Surrogate-model predictions

Calculations on the W_Zr substitutional defect and Ga substituting for Zr on neighbouring sites in monoclinic ZrO2 in P21/c with surrogate HSE06 (remark: shallow levels aren't counted) yield a +1/0 transition level relative to the CBM (downward) of 1.97 eV. Calculations on the Re-on-La substitution in the first coordination shell of substitutional F on the O site in rhombohedral LaAlO3 with surrogate HSE06 (remark: shallow levels aren't counted) yield a E_C − ε(0/-1) of 0.42 eV. With estimated HSE06, we obtain for the As_Al-Ga_O complex in θ-Al2O3 (remark: shallow levels aren't counted) a -2/-3 thermodynamic level below the CBM of 0.16 eV. With ML-predicted HSE06, we obtain for Si on the O sublattice next to Si at a site normally held by Hf in HfO2 in Pca21 (remark: shallow levels aren't counted) a transition level below conduction band (+6/+4) of 4.05 eV. Calculations on a complex of Al on the Ga site and Ta at a Ga site in β-Ga2O3 with surrogate HSE06 (remark: shallow levels aren't counted) yield a depth of the +1/0 level below the CBM of 0.33 eV. With ML-estimated HSE06, we obtain for Pd on the Si sublattice paired with a single S atom replacing Si at nearest-neighbour distance in diamond cubic Si in Fd-3m (remark: shallow levels aren't counted) a E_C − ε(+1/0) of 0.47 eV. With ML-estimated HSE06, we obtain for a nearest-neighbor pair of a Ti atom occupying a Si site and substitutional Ti on the C sublattice in 4H-SiC (remark: shallow levels aren't counted) a 0/-1 level below the conduction band minimum of 0.26 eV. Calculations on Ga on N's site next to interstitial H in wurtzite GaN in P63mc with ML-predicted HSE06 (remark: shallow levels aren't counted) yield a transition level below conduction band (0/-1) of 1.01 eV. Calculations on Sn at a site normally held by Si paired with one Sn atom in place of a host Si atom at nearest-neighbour distance in sinoite (Si2N2O) with estimated HSE06 (remark: shallow levels aren't counted) yield an energy of the 0/-2 transition below the conduction band bottom of 1.88 eV.